Estimates, from a fitted model

ScCoSb has an ML-estimated longitudinal acoustic velocity of 5.4 km/s.